Estimates from a network trained on simulations for materials that may not exist:

Within ML-r²SCAN+rVV10, amorphous La61Al22Zr17 oxide (remark: a learned potential made the glass) is found to have a ρ of 5.61 g/cm³.
Ti3Nb on an amorphous alumina substrate was studied in ML-r2SCAN (remark: a learned potential made the glass; this method failed a lab check), where its effective work function equals 3.75 eV.
Within ML-r2SCAN, the (001) surface of Ta4Fe4Si7 (I4/mmm) is found to have a γ_surf of 2.31 J/m2.
PaSiRuO6 (P-31c) was studied in ML-r2SCAN, where its ΔEf equals -2.63 eV per atom.
NbCo3Si (P-1) was studied in ML-r²SCAN, quasi-harmonic to first order, where its r²SCAN orientation-averaged coefficient of linear thermal expansion at 300 K equals 8.5 ppm/K.
Within ML-r2SCAN, a dilute In solute in Al (Fm-3m) is found to have a solution enthalpy referenced to the pure solute element of 0.82 eV.
Within ML-r2SCAN, the (331) surface of Y2TcAl (Fm-3m) is found to have a γ_surf of 1.31 J/m2.
a ReRu3Co4(110) slab (Im-3m) was studied in ML-r2SCAN, where its γ_surf equals 2.49 J/m2.
Within ML-HSE06, on the structure from r²SCAN, Zn5Re2N8 (R32) is found to have an ion-clamped dielectric constant from the HSE06 hybrid functional of 5.84.
The (131) surface of TaZrSi (Cmcm) was studied in ML-r2SCAN, where its γ_surf equals 2.37 J/m2.
Within ML-r2SCAN, Mn2InC (R-3m) is found to have a modulus of rigidity of 77 GPa.
Within ML-r2SCAN, MgCo8Ru3 (P-3m1) is found to have a modulus of rigidity of 85 GPa.
Within ML-r²SCAN+rVV10 with HSE06 band edges, the potassium hydride (100) (Fm-3m)/indium nitride (0001)B (P63mc) interface, coincidence cell 2 is found to have a VBO (KH − InN) of -1.53 eV.
A gallium vacancy in AlGa2As3 (Cc) (at the chemical potential limit most favorable to the defect) was studied in ML-r²SCAN+rVV10 with HSE06 band edges (remark: further charges may be stable), where its defect formation energy E^f for a mid-gap Fermi level equals 2.52 eV.
La14GaRu49Rh2 (R-3m) was studied in ML-r2SCAN, where its plasma energy equals 2.51 eV.
Within ML-r²SCAN with hybrid band edges, an amorphous La0.8Sc0.2O1.5 gate dielectric on single-layer tungsten diselenide (remark: a learned potential made the glass; this method failed a lab check) is found to have an electron injection barrier of 3.08 eV.
Hf5O2Np5 (Cm) was studied in ML-r2SCAN, where its ΔEf equals -0.85 eV per atom.
Within ML-r2SCAN, BaPaTaO6 (P312) (remark: without LO-TO splitting) is found to have a highest phonon wavenumber at q = 0 (without LO–TO splitting) of 718 cm^-1.
a LiLuW2O8(011) slab (P2/c) was studied in ML-r2SCAN, where its valence band maximum below the vacuum level equals 7.94 eV.
Within ML-r2SCAN, a Sc6AgTe2(11-21) slab (P-62m) is found to have a γ_surf of 1.01 J/m2.
TiCa2Si2 (Cmmm) was studied in ML-r2SCAN, where its K0 equals 61 GPa.
LaTaIrO6 (P42nm) was studied in ML-r²SCAN+U, where its estimated band-gap energy equals 0.29 eV.
Within ML-r²SCAN+rVV10, manganese aluminum (201) (P4/mmm) grown on cuprous oxide (111) (Pn-3m) (remark: this method failed a lab check) is found to have a W_sep of 2.68 J/m2.
Within ML-r2SCAN, a dilute Mn solute in Ca (Im-3m) is found to have a solution enthalpy referenced to the pure solute element of 0.73 eV.